# Estimates from a network trained on simulations

[ML-r2SCAN+rVV10] hexagonal Rb3Ba4LaSb3P2 (P-62m, hexagonal): effective mass of electrons in the (001) plane = 1.81 m₀
[ML-r2SCAN+rVV10] tetragonal strontium gold antimonide Sr8AuSb5 (I-4, tetragonal): effective mass of electrons in the (001) plane = 3.5 m₀
[ML-r²SCAN] Cd4AlPTe4 (I-4): effective mass of electrons in the (001) plane = 0.119 m₀
[ML-r2SCAN+U+rVV10] trigonal magnesium barium iodide Mg2BaI6 (P-31m, trigonal): effective mass of electrons in the (001) plane = 0.62 m₀
[ML-r²SCAN] tetragonal YZn3Cu3NO6 (P-4n2, tetragonal): effective mass of electrons in the (001) plane = 0.86 m₀
[ML-r2SCAN+U+rVV10] trigonal sodium thallium neptunium chloride NaTlNpCl6 (P-31c, trigonal): effective mass of electrons in the (001) plane = 28.3 m₀
[ML-r²SCAN] rhombohedral Ba4Nb2TeO12 (R3m, rhombohedral): effective mass of electrons in the (001) plane = 1.38 m₀
[ML-r²SCAN] MgZn3Ni2Ge6As12 (I-4): effective mass of electrons in the (001) plane = 0.36 m₀
[ML-r²SCAN] Cs3Al2H9 (P63/mmc): effective mass of electrons in the (001) plane = 0.69 m₀
[ML-r²SCAN] tetragonal LiBSe2 (I-42d, tetragonal): effective mass of electrons in the (001) plane = 0.42 m₀
[ML-r²SCAN] tetragonal LaCu2ScO2S2 (P4mm, tetragonal): effective mass of electrons in the (001) plane = 1.12 m₀
[ML-r²SCAN] Li2Yb2HfF12 (P-31m): effective mass of electrons in the (001) plane = 47 m₀
[ML-r²SCAN] hexagonal cesium rhodium hydride Cs3Rh2H9 (P63/mmc, hexagonal): effective mass of electrons in the (001) plane = 2.86 m₀
[ML-r²SCAN] rhombohedral HgB2S4 (R-3, rhombohedral): effective mass of electrons in the (001) plane = 0.50 m₀
[ML-r²SCAN] trigonal silver niobium tungsten oxide AgNbWO6 (P-31c, trigonal): effective mass of electrons in the (001) plane = 1.52 m₀
[ML-r²SCAN] Ba3CaSb2O9 (P-3m1): effective mass of electrons in the (001) plane = 0.30 m₀
[ML-r²SCAN] KAl(SO4)2 (P-3m1): effective mass of electrons in the (001) plane = 0.57 m₀
[ML-r²SCAN] rhombohedral sodium thallium aluminum fluoride NaTl2Al3F12 (R-3m, rhombohedral): effective mass of electrons in the (001) plane = 1.44 m₀
[ML-r2SCAN+U] rhombohedral calcium manganese tin oxide Ca2MnSnO6 (R3, rhombohedral): effective mass of electrons in the (001) plane = 1.06 m₀
[ML-r2SCAN+rVV10] rhombohedral Fr4AcH3Cl2F2 (R3m, rhombohedral): effective mass of electrons in the (001) plane = 0.54 m₀
[ML-r2SCAN+rVV10] tetragonal antimony selenoiodide (SbSeI) (P4212, tetragonal): effective mass of electrons in the (001) plane = 0.40 m₀
[ML-r²SCAN] trigonal rubidium strontium lead fluoride Rb3Sr2PbF9 (P-3m1, trigonal): effective mass of electrons in the (001) plane = 1.02 m₀
[ML-r²SCAN] tetragonal cesium calcium fluoride Cs2CaF6 (I4/mmm, tetragonal): effective mass of electrons in the (001) plane = 13.9 m₀
[ML-r²SCAN] rhombohedral Cs2Pb(SeO3)2 (R-3m, rhombohedral): effective mass of electrons in the (001) plane = 0.47 m₀
[ML-r²SCAN] LaAgCdP2 (P3m1): effective mass of electrons in the (001) plane = 0.57 m₀
[ML-r2SCAN+rVV10] tetragonal phosphoryl fluoride (POF3) (P42/mnm, tetragonal): effective mass of electrons in the (001) plane = 0.67 m₀
[ML-r²SCAN] tetragonal calcium lanthanum tantalum nitride CaLa2Ta2N6 (I4/mmm, tetragonal): effective mass of electrons in the (001) plane = 0.208 m₀
[ML-r2SCAN+U] Mg4SeF6 (P42/nmc): effective mass of electrons in the (001) plane = 0.49 m₀
[ML-r²SCAN] tetragonal lead tetrafluoride (PbF4) (I41/a, tetragonal): effective mass of electrons in the (001) plane = 0.65 m₀
[ML-r²SCAN] rhombohedral lithium chromium selenide LiCrSe2 (R3m, rhombohedral): effective mass of electrons in the (001) plane = 0.62 m₀
[ML-r²SCAN] tetragonal cesium potassium cobalt oxide CsK2CoO2 (I4/mmm, tetragonal): effective mass of electrons in the (001) plane = 1.11 m₀
[ML-r²SCAN] rhombohedral Ca7Ir(BO3)6 (R-3, rhombohedral): effective mass of electrons in the (001) plane = 22.9 m₀